These calculated values have been blurred a little, so none is exact

Compound	Space group	Case	Theory	Remark	Result
ZrO2	-	Fe in interstitial configuration, q = +3, monoclinic, unpaired electrons: 3	approximate HSE06	If the spin changes on the way, to 5 unpaired electrons, the barrier in r2SCAN could be as low as 2.87 eV; If the spin changes on the way, to 5 unpaired electrons, the barrier in HSE06 could be as low as 2.59 eV	migration energy (along [1 0 1]) 3.39 eV
BAs	-	B-site La with an adjacent B vacancy, q = -3, zinc-blende	approximate r2SCAN	-	migration barrier (in all three dimensions) 2.91 eV
CoSi2	Fm-3m	Zr_Co–V_Co pair, fluorite-type	approximate r2SCAN	-	long-range migration barrier (in all three dimensions) 2.45 eV
rock-salt TiN	-	Zn_Ti-V_Ti pair	approximate r2SCAN	-	hopping barrier for long-range diffusion (in all three dimensions) 3.49 eV
TiO2	I41/amd	N in interstitial configuration carrying total charge +3, anatase	approximate r2SCAN	-	migration barrier (in all three dimensions) 1.43 eV
GaAs	F-43m	Br migration by the interstitial mechanism, zinc-blende, charge -1	approximate r2SCAN	-	migration barrier (in all three dimensions) 0.69 eV
Mo	-	Zn_Mo + V_Mo complex, bcc	approximate r2SCAN	-	migration barrier (in all three dimensions) 1.88 eV
BN	P63/mmc	interstitial Al diffusion, hexagonal, charge +3	approximate r2SCAN	-	long-range migration barrier (within the (0 0 1) plane) 1.04 eV
ZnTe	F-43m	interstitial Pd atom with charge 0, zinc-blende	approximate r2SCAN	-	kinetic barrier to long-range diffusion (in all three dimensions) 0.15 eV
La2O3	P-3m1	mobile interstitial Sb, q = -1, hexagonal	approximate r2SCAN	-	migration barrier (within the (0 0 1) plane) 0.15 eV
Y3Al5O12	Ia-3d	interstitial hafnium diffusion, garnet, charge +4	approximate r2SCAN	r2SCAN's barrier changed by -0.31 eV from the smaller supercell to the larger, so it may not be converged in the cell's size; In r2SCAN a form with the displaced host atom further from the guest, or the host further rearranged, lies up to 0.2 eV below the lowest compact form	migration enthalpy (in all three dimensions) 1.51 eV
Ga2O3	C2/m	Pt on interstitial sites in the +2 charge state, β-phase	approximate r2SCAN	-	long-range migration barrier (along [0 1 0]) 1.14 eV
MgO	-	S(O) diffusing via V(O) [+2], rock-salt	approximate HSE06	-	hopping barrier for long-range diffusion (in all three dimensions) 2.1 eV
α-Al2O3	-	interstitially diffusing Ga in charge state +3	approximate r2SCAN	-	migration energy (in all three dimensions) 2.54 eV
YOF	R-3m	Mg in interstitial configuration in charge state +2, rhombohedral	approximate HSE06	The lowest form's or the saddle's largest moves, in the smaller cell and then in HSE06, add up to over 0.8 Å, so HSE06's value is less sure	energy barrier for diffusion (excluding formation) (in all three dimensions) 3.29 eV
AlN	-	interstitial Ta atom carrying total charge +2, wurtzite, unpaired electrons: 1	approximate r2SCAN	-	migration barrier (within the (0 0 1) plane) 1.88 eV
Y2O3	Ia-3	Hf migration by the interstitial mechanism, bixbyite, charge +2	approximate r2SCAN	-	migration barrier (in all three dimensions) 2.38 eV
Co	-	Au_Co + V_Co complex, hcp	approximate r2SCAN	-	long-range migration barrier (in all three dimensions) 0.9 eV
LiTaO3	-	+3 state of interstitial As atoms, rhombohedral	approximate HSE06	-	migration energy (in all three dimensions) 3.34 eV
zinc-blende ZnS	-	W on interstitial sites with charge 0	approximate r2SCAN	The program warned of excitonic_instability at the lowest form or on the highest hop, so an electronic state may not be the lowest; At the highest saddle the closed shell isn't the lowest electronic state; If the spin changes on the way, to 4 unpaired electrons, the barrier in r2SCAN could be as low as 0.61 eV; If the spin changes on the way, to 4 unpaired electrons, the barrier in HSE06 could be as low as 0.64 eV; If the spin changes on the way, to 2 unpaired electrons, the barrier in r2SCAN in the smaller cell could be as low as 0.98 eV	migration energy (in all three dimensions) 1.09 eV
α-quartz SiO2	-	Ga interstitial, q = +3	approximate r2SCAN	-	kinetic barrier to long-range diffusion (along [0 0 1]) 0.44 eV
SrTiO3	-	Mn interstitial in charge state +3, tetragonal, unpaired electrons: 4	approximate r2SCAN	-	migration barrier (in all three dimensions) 1.19 eV
C	Fd-3m	migration of interstitial Co, diamond-cubic, charge +1, unpaired electrons: 2	approximate r2SCAN	-	hopping barrier for long-range diffusion (in all three dimensions) 1.01 eV
Sc2O3	Ia-3	Cr in interstitial configuration in the +3 charge state, bixbyite, unpaired electrons: 3	approximate r2SCAN	r2SCAN's barrier changed by -0.40 eV from the smaller supercell to the larger, so it may not be converged in the cell's size	kinetic barrier to long-range diffusion (in all three dimensions) 2.45 eV